Estimated by a model fitted to DFT

formula, theory, remark, result
TaB₂ (0001) [P6/mmm]/FeAs₂ (001) [Pnnm] interface, ML-r²SCAN+rVV10, this method failed a lab check: work of separation, work of separation (WoS) 4.33 J m⁻²
LuPd (110) [Pm3̄m]/SnS (100) [Pnma] interface, ML-r²SCAN+rVV10, this method failed a lab check: work of separation, work of separation (WoS) 1.4 J m⁻²
Co (111) [Fm3̄m]/Al (100) [Fm3̄m] interface, ML-r²SCAN+rVV10, -, work of separation (WoS) 3.75 J m⁻²
Ti₆O (0001) [P3̄1c]/MgGeAs₂ (001) [I4̄2d] interface, ML-r²SCAN+rVV10, this method failed a lab check: work of separation, work of separation (WoS) 2.84 J m⁻²
Rh (111) coating on La-terminated La₂SiO₅ (010), ML-r²SCAN+rVV10, this method failed a lab check: a work of adhesion's change between two substrates, interfacial cleavage energy 1.2 J m⁻²
Na (110) coating on HfC (110), ML-r²SCAN+rVV10, "this method has passed no lab check, and failed one on pairs that react", interfacial cleavage energy 1.63 J m⁻²
P42/mnm MoO2(101) on I4/m Hf5Te4(110), ML-r²SCAN+rVV10, -, work of separation (WoS) 1.69 J m⁻²
Co (0001) [P6₃/mmc]/Nb₅Si₃ (101) [I4/mcm] interface, ML-r²SCAN+rVV10, -, work of separation (WoS) 3.98 J m⁻²
TiSe₂ (0001) [P3̄m1]/Fe₃C (010) [Pnma] interface, ML-r²SCAN+rVV10, -, work of separation (WoS) 1.81 J m⁻²
Zr (0001) coating on Zr-terminated SrZrO₃ (101), ML-r²SCAN+rVV10, this method failed a lab check: a work of adhesion's change between two substrates, interfacial cleavage energy 2.02 J m⁻²
P213 CoSi(100) on I41/amd Zr9S2(001), ML-r²SCAN+rVV10, -, work of separation (WoS) 3.84 J m⁻²
Pm-3m K3AuO(100) on P21 HfZrO4(001) [ferroelectric hafnia (100)], ML-r²SCAN+rVV10, -, work of separation (WoS) 0.68 J m⁻²
Pm-3m LaSn3(110) on P4/nmm CaHCl(001), ML-r²SCAN+rVV10, this method failed a lab check: work of separation, work of separation (WoS) 0.3 J m⁻²
FeCo (110) [Pm3̄m]/Ga₂Se₃ (010) [Cc] interface, ML-r²SCAN+rVV10, this method failed a lab check: work of separation, work of separation (WoS) 1.59 J m⁻²
Cr₃Si (100) [Pm3̄n]/Sb (0001) [R3̄m] interface, ML-r²SCAN+rVV10, -, work of separation (WoS) 2.04 J m⁻²
MnPt (001) [P4/mmm]/SrTiN₂ (001) [P4/nmm] interface, ML-r²SCAN+rVV10, this method failed a lab check: work of separation, work of separation (WoS) 1.64 J m⁻²
Ag (100) [Fm3̄m]/MgGeAs₂ (100) [I4̄2d] interface, ML-r²SCAN+rVV10, this method failed a lab check: work of separation, work of separation (WoS) 1.13 J m⁻²
TaO₂ (101) [P4₂/mnm]/PtSi (100) [Pnma] interface, ML-r²SCAN+rVV10, -, work of separation (WoS) 2.08 J m⁻²
Pmn21 Cu2CdSiSe4(110) on I41/amd NbBO4(100), ML-r²SCAN+rVV10, -, work of separation (WoS) 0.46 J m⁻²
HoHg (100) [Pm3̄m]/HfS₂ (0001) [P3̄m1] interface, ML-r²SCAN+rVV10, this method failed a lab check: work of separation, work of separation (WoS) 2.16 J m⁻²
R-3 SbI3(0001) on P63/mmc BN(0001), ML-r²SCAN+rVV10, -, work of separation (WoS) 0.26 J m⁻²
W (110) [Im3̄m]/DyH₂ (111) [Fm3̄m] interface, ML-r²SCAN+rVV10, -, work of separation (WoS) 2.85 J m⁻²
Pm-3n Nb3Pt(110) on P-31m Ta2N(10-10), ML-r²SCAN+rVV10, -, work of separation (WoS) 4.71 J m⁻²
NbN (101̄0) [P6̄m2]/MnPt (110) [P4/mmm] interface, ML-r²SCAN+rVV10, -, work of separation (WoS) 2.47 J m⁻²
Mo(110) on CdF2(111) (fluorite structure), ML-r²SCAN+rVV10, this method failed a lab check: a work of adhesion's change between two substrates, interfacial cleavage energy 1.36 J m⁻²
Zr₃Ge (100) [P4₂/n]/PaAs₂ (001) [P4/nmm] interface, ML-r²SCAN+rVV10, -, work of separation (WoS) 2.52 J m⁻²
NbN (101̄1) [P6̄m2]/YbIn (110) [Pm3̄m] interface, ML-r²SCAN+rVV10, -, work of separation (WoS) 2.66 J m⁻²
RuO₂ (100) [P4₂/mnm]/GeSe (100) [Pnma] interface, ML-r²SCAN+rVV10, this method failed a lab check: work of separation, work of separation (WoS) 1.26 J m⁻²
MgPd (110) [Pm3̄m]/AgCd₂GaS₄ (100) [Pmn2₁] interface, ML-r²SCAN+rVV10, this method failed a lab check: work of separation, work of separation (WoS) 1.3 J m⁻²
Pm-3m AuZn(110) on Fm-3m Li2O(111), ML-r²SCAN+rVV10, this method failed a lab check: work of separation, work of separation (WoS) 0.8 J m⁻²
Zn (0001) coating on CoSi (001), ML-r²SCAN+rVV10, "this method has passed no lab check, and failed one on pairs that react", interfacial cleavage energy 2.1 J m⁻²
V₃B₄ (110) [Immm]/Ir₂P (110) [Fm3̄m] interface, ML-r²SCAN+rVV10, -, work of separation (WoS) 4.22 J m⁻²